Values estimated by a neural network for known or invented materials (not calculations).

calcium molybdenum sulfide (CaMo2S7) (#4) by ML-DFT (r2SCAN) => B/G 2.18
AcSbOSe2 (#129) by ML-r2SCAN shifted to the HSE06 gap with spin–orbit coupling => n(589 nm) 2.46
iridium ruthenium boride (Ir3RuB4) (#47) by ML-DFT (r2SCAN) => μ_0M 0.021 T
bismuth cuprate (#130) by ML-r2SCAN with spin–orbit coupling => spin splitting Δ_CB 0.0 meV
tin gold fluoride (SnAu2F8) (#14) by ML-r2SCAN+U => C33 57 GPa
RbCuSiS3 (#12) by ML-r2SCAN+rVV10 => theoretical minimum κ_L 0.456 W m⁻¹ K⁻¹
bismuth orthotantalate (#13) by ML-DFT (r2SCAN) => cohesive energy 5.99 eV/atom
Eu-Bi-Pd-Rh compound Eu6BiPdRh4 (#65) by ML-DFT (r2SCAN) => density of electronic states at ε_F 1.23 per eV per atom
Sc4AsN3 (P63/mmc) by ML-DFT (r2SCAN) => optical reflectivity R at 450 nm 29.1 %
zinc palladium rhodium oxide (ZnPdRh2O6) (#65), neutral V_O defect by ML-DFT (r2SCAN) => change in total cell magnetization due to one vacancy -0.004 μB
Ca-Ru-Cr compound Ca2RuCr2 (#71) by ML-DFT (r2SCAN) => C12 41 GPa
indium sesquitelluride (#11), (012) face by ML-r2SCAN+rVV10 => predicted forbidden gap width at the crystal surface 0.72 eV
Fm-3m K2SiF6(110) on P63mc InN(10-10) by ML-r2SCAN+rVV10 => closest atomic contact across the interface 2.40 Å
CaMn3ZnCu3S8 (P63/mmc) by ML-DFT (r2SCAN) => absolute value of the spin polarization at E_F 4.0 %
copper cobalt telluride (CuCoTe2) (#186) by ML-r2SCAN+rVV10 => net spin moment 0.000 Bohr magnetons per atom
Mg-Nb-Rh-Ir compound MgNbRhIr (#99) by ML-DFT (r2SCAN) => μ_0M 0.110 T